Q: What does ML-r²SCAN+rVV10 give for non-crystalline 82.6TiO2·8.7Bi2O3·8.7GeO2 (remark: a learned potential made the glass)?
A: The energy of formation from the elements is -2.91 eV/atom.

Task: estimate the ML-DD-RSH-CAM result for the oxygen vacancy (VO) in RbLi3GeO4 (I41/a, tetragonal) (remark: further charges may be stable).
Answer: (0/+1) level relative to the valence band maximum 4.13 eV